monoclinic Ba2IrO4 [P21/c], (001) surface plane by ML-r2SCAN → ionization potential (IP) 2.54 eV
monoclinic Al4SbO4H [C2/m], (11-1) surface plane by ML-r2SCAN → ionization potential (IP) 5.05 eV
monoclinic ZnS5 [P21/m], (001) surface plane by ML-r2SCAN+rVV10 → ionization potential (IP) 5.51 eV
tetragonal K3MoO5 [I4/mcm], (105) surface plane by ML-r2SCAN+U → ionization potential (IP) 4.50 eV
monoclinic AlGa2As3 [Cc], (010) surface plane by ML-r2SCAN → ionization potential (IP) 5.34 eV
Mg2VN3 [Cmc21], (100) surface by ML-r2SCAN → ionization potential (IP) 4.40 eV
monoclinic MgGa2GeO6 [P21/c], (100) surface plane by ML-r2SCAN → ionization potential (IP) 7.42 eV
monoclinic Ca3Au2O4 [C2/m], (112) surface plane by ML-r2SCAN → ionization potential (IP) 4.52 eV